# Machine-learning estimates for known or invented materials (not simulated directly)

According to ML-r2SCAN+rVV10, a (001) slab of Ta2O5 (tantalum pentoxide) (space group Pmmn) has an ionisation energy of 8.10 eV. At the ML-r2SCAN+rVV10 with HSE06 band edges level, Sb(0001) bonded to Hf-terminated SrHfO3(101) shows a Schottky barrier to the conduction band of 3.44 eV. According to ML-r2SCAN meta-GGA, Y2As15Ga2(10-10) (space group R-3m) has a workfunction of 4.65 eV. According to ML-r2SCAN meta-GGA, Co2NiGa (space group Fm-3m) has a mean linear CTE at 300 K of 11.8 ppm/K. According to ML-DFT (PBEsol), Mn6O5 (space group C2/m) has a bulk elastic modulus of 159 GPa. According to ML-r2SCAN+rVV10, KSi4Ir2Pt2Au3 (space group P1) has a predicted VBM–CBM gap of 0.00 eV. According to ML-r2SCAN+rVV10, Sr3Se2O(010) (space group Immm) (from the bulk band edges) has an ionisation energy of 4.36 eV. At the ML-r2SCAN+rVV10 level, orthorhombic ScAlN2(010) [wurtzite (10-10)] covered by hexagonal LaGa2(10-12) (remark: this method failed a lab check) shows an ideal work of separation of 1.86 J/m². According to an ML model of a learned potential, amorphous Ge36Sb13As11Se40 has a specific mass of 4.86 g/cm³. According to ML-r2SCAN+rVV10 with HSE06 band edges, Ta(110) bonded to Li2SiO3(100) has a Schottky barrier to the conduction band of 2.06 eV. According to ML-r2SCAN meta-GGA, In3Ga8Ge (space group P3m1) has a predicted VBM–CBM gap of 0.00 eV. According to ML-HSE06 hybrid DFT, a W_Ta center in Li2TaNbO6 (space group R3) (remark: further charges may be stable) has a (+/0) CTL above the VBM of 4.16 eV.